Estimates from a network trained on simulations for real and hypothetical materials.

ML-HSE06 + SOC predicts that InAs₀.₃₇₅P₀.₆₂₅/GaAs₀.₈₇₅Sb₀.₁₂₅, (110) orientation, at the in-plane lattice constant of Hg₀.₁₈₇₅Cd₀.₈₁₂₅S has an estimated first layer's gap of 0.98 eV.